Task: estimate the ML-r2SCAN meta-GGA result for CaLa2Sc7Al4Rh4 (space group P1).
Answer: interband ε2 (1.25 eV) 29

Q: What does ML-r2SCAN meta-GGA give for Pt2LaSbAs (space group P4/nmm)?
A: The interband ε2 (1.25 eV) is 20.

Task: estimate the ML-r2SCAN meta-GGA result for MnBa3Sb2O6 (space group P-3m1).
Answer: interband ε2 (1.25 eV) 2.9

Task: estimate the ML-r2SCAN meta-GGA result for PtIr6Al8HfLa (space group P3m1).
Answer: interband ε2 (1.25 eV) 23

Q: What does ML-r²SCAN+rVV10 give for HgFr2Cl (space group Cmcm)?
A: The interband ε2 (1.25 eV) is 2.8.

Task: estimate the ML-r2SCAN meta-GGA result for BiSn2Rh5 (space group Pbam).
Answer: interband ε2 (1.25 eV) 43

Task: estimate the ML-r2SCAN meta-GGA result for Mg2Y3 (space group R-3c).
Answer: interband ε2 (1.25 eV) 23

Task: estimate the ML-r2SCAN meta-GGA result for AuFeTa4 (space group P4/mmm).
Answer: interband ε2 (1.25 eV) 38

Task: estimate the ML-r2SCAN meta-GGA result for Am2MnN3 (space group Immm).
Answer: interband ε2 (1.25 eV) 9

Task: estimate the ML-r²SCAN+rVV10 result for YTiNb2S6 (space group P6322).
Answer: interband ε2 (1.25 eV) 2.5

Task: estimate the ML-r2SCAN meta-GGA result for GaCu3Sr (space group P4/nmm).
Answer: interband ε2 (1.25 eV) 27

Q: What does ML-r2SCAN meta-GGA give for Ge2NiAgP2 (space group P-3m1)?
A: The interband ε2 (1.25 eV) is 23.

Task: estimate the ML-r2SCAN meta-GGA result for AlMn3Y2 (space group Fmmm).
Answer: interband ε2 (1.25 eV) 30

Task: estimate the ML-r2SCAN meta-GGA result for Rh6Pt3Sn2Ga (space group P-3).
Answer: interband ε2 (1.25 eV) 43

Q: What does ML-r2SCAN meta-GGA give for Hf2Zr3Li4 (space group P-3m1)?
A: The interband ε2 (1.25 eV) is 34.

Task: estimate the ML-r2SCAN meta-GGA result for Pt5VBe4Ti (space group P4/mmm).
Answer: interband ε2 (1.25 eV) 39

Task: estimate the ML-r2SCAN meta-GGA result for AlNiY2 (space group P4/mmm).
Answer: interband ε2 (1.25 eV) 22

Task: estimate the ML-r2SCAN meta-GGA result for Au6SiZn (space group P4/mmm).
Answer: interband ε2 (1.25 eV) 28

Q: What does ML-r2SCAN meta-GGA give for NdCo4B4 (space group P42/n)?
A: The interband ε2 (1.25 eV) is 30.

Q: What does ML-r2SCAN meta-GGA give for SnVTi2 (space group Ama2)?
A: The interband ε2 (1.25 eV) is 31.

Q: What does ML-r2SCAN meta-GGA give for PdRh9Ti2 (space group P4/mmm)?
A: The interband ε2 (1.25 eV) is 63.

Q: What does ML-r2SCAN meta-GGA give for RhCuFeTi (space group F-43m)?
A: The interband ε2 (1.25 eV) is 33.

Q: What does ML-r2SCAN meta-GGA give for Zn2MgBa3 (space group P4/mmm)?
A: The interband ε2 (1.25 eV) is 14.

Q: What does ML-r2SCAN meta-GGA give for RhCoIn4 (space group P4/mmm)?
A: The interband ε2 (1.25 eV) is 20.